About these data: all values are estimated by a machine-learned model of the named method and are neither calculated nor measured. Some random noise has been added.

The ML-predicted HSE06 data give the pair binding energy (neutral charge states, negative if unbound) for α-Al2O3 with the Pt interstitial sitting right next to an empty O lattice site as 7.3 eV.
Estimated defect-defect binding energy for a complex of Cu at a site normally held by Ga and Ni at a site normally held by Ga at nearest-neighbour separation in zinc-blende GaP (remark: all defects neutral) (ML-predicted HSE06): 0.15 eV.
For a system consisting of an interstitial Sc atom in the first coordination shell of the B interstitial in SnO, the ML-predicted HSE06 pair stabilization energy (energy saved by combining two neutral defects into a neutral complex) is 0.10 eV.
The ML-predicted HSE06 functional places the pairing energy (isolated neutral defects minus neutral pair, positive if bound) for a single Ce vacancy adjacent to Nb at a site normally held by Ce in fluorite CeO2 at 2.26 eV.
ML-predicted HSE06 | hafnon, HfSiO4 containing an interstitial Mn atom and one S atom in place of a host O atom as nearest neighbours | neutral complex binding energy | about 0.7 eV
Estimated binding energy (cost of moving the two defects far apart, all species neutral) for the 1NN complex of the S_Se substitutional defect with a single Co adatom in monolayer MoSe2 (ML-predicted HSE06): 0.4 eV.
The short answer is that the ML-predicted HSE06 pairwise binding energy for substitutional Ta on the Sc site with a single H interstitial as its nearest neighbour in bixbyite Sc2O3 (remark: all defects neutral) is 1.04 eV.
Within ML-predicted HSE06, the neutral-pair binding energy (positive when the pair is more stable than its separate neutral parts) for the 1NN complex of the Ti_i defect with one F atom in an interstitial position in GeO2 (P42/mnm) comes to 5.01 eV.
With exchange and correlation described by ML-predicted HSE06, the neutral-pair binding energy for a complex of Ga substituting for W and vanadium substituting for W at nearest-neighbour separation in WS2 (P63/mmc) is about 0.3 eV.
Question: For a defect pair in AlAs (F-43m) with Si occupying one As site next to the Br_As substitutional defect (remark: all defects neutral), what is the pair binding energy in ML-predicted HSE06? Answer: 1.88 eV.
For the defect-pair binding energy of the 1NN complex of the N-on-O substitution with a vacancy on the O sublattice in CeO2 (remark: all defects neutral), ML-predicted HSE06 yields 1.76 eV.
Question: For one Co atom in an interstitial position immediately neighbouring Al occupying one In site in zinc-blende InP, what is the neutral binding energy (referenced to the two isolated neutral defects, positive if pairing is favoured) in ML-predicted HSE06? Answer: 0.55 eV.
Going by ML-predicted HSE06, the pairwise binding energy for zinc-blende GaSb with the Cl-on-Sb substitution sitting right next to one Bi atom in place of a host Sb atom (remark: all defects neutral) should be 0.0 eV.
Next is a single Cl atom replacing O paired with As on the O sublattice at nearest-neighbour distance in wurtzite ZnO, where ML-predicted HSE06 puts the binding energy (separated minus paired, all defects neutral) at 1.4 eV.
For the nearest-neighbour pair of one F atom in place of a host O atom and F at an interstitial site in BeO (P63mc), ML-predicted HSE06 gives the complex binding energy (sum of the two neutral formation energies minus that of the neutral pair) as 6.9 eV.
With the ML-predicted HSE06 functional, the binding energy (neutral pair relative to its separate neutral parts, positive if bound) for a defect pair in Si2N2O (Cmc21) with Fe occupying one Si site next to a vacancy on the O sublattice works out to 3.3 eV.
In ML-predicted HSE06, the pair dissociation energy (energy needed to split the neutral pair into isolated neutral defects) associated with one Cr atom adsorbed on the sheet adjacent to a single H adatom in monolayer MoSe2 is 0.8 eV.
The binding energy (energy released when two neutral defects form a neutral pair) that ML-predicted HSE06 assigns to cubic BN with Pt at a site normally held by B sitting right next to one Hf atom in an interstitial position is 2.51 eV.
